Estimates for ideal, clean interfaces

formula & theory & remark & result \\
\hline
P-3m1 Sb2Te(0001) on I4/mmm Gd2BiO2(001) & ML-predicted r2SCAN+rVV10 & - & interface separation energy 1.9 J m-2 \\
monoclinic As$_{2}$S$_{3}$(010)/orthorhombic Sr$_{2}$SnS$_{4}$(010) interface & ML-predicted r2SCAN+rVV10 & - & interface separation energy 0.4 J m-2 \\
orthorhombic Ag$_{5}$SbS$_{4}$(110)/cubic LiCl(100) interface & ML-predicted r2SCAN+rVV10 & - & interface separation energy 0.2 J m-2 \\
cubic Ir(100)/cubic TiRu(100) interface & ML-predicted r2SCAN+rVV10 & - & interface separation energy 6.6 J m-2 \\
tetragonal Ti$_{5}$Si$_{4}$(101)/cubic KBr(110) interface & ML-predicted r2SCAN+rVV10 & this method failed a lab check: work of separation & interface separation energy 0.7 J m-2 \\
Pm-3m VTc(110) on Pm-3m VIr3(110) & ML-predicted r2SCAN+rVV10 & - & interface separation energy 5.5 J m-2 \\
P63/mmc Co(10-10) on R-3m NaN3(11-20) & ML-predicted r2SCAN+rVV10 & this method failed a lab check: work of separation & interface separation energy 0.9 J m-2 \\
orthorhombic Pt$_{3}$Ge$_{2}$(100)/monoclinic YTaO$_{4}$(010) interface & ML-predicted r2SCAN+rVV10 & this method failed a lab check: work of separation & interface separation energy 0.9 J m-2 \\
cubic TiTc(111)/hexagonal AlTi$_{4}$N$_{3}$(0001) interface & ML-predicted r2SCAN+rVV10 & - & interface separation energy 4.7 J m-2 \\
tetragonal TaP(101)/hexagonal Hf(10$\bar{1}$1) interface & ML-predicted r2SCAN+rVV10 & - & interface separation energy 5.2 J m-2 \\
hexagonal TaGe$_{2}$(10$\bar{1}$0)/orthorhombic Rh$_{2}$S$_{3}$(010) interface & ML-predicted r2SCAN+rVV10 & this method failed a lab check: work of separation & interface separation energy 2.5 J m-2 \\
Tl(0001) on a BaO-terminated BaTiO$_{3}$(001) substrate & ML-predicted r2SCAN+rVV10 & this method failed a lab check: a work of adhesion's change between two substrates & work of interfacial separation per unit area 0.4 J m-2 \\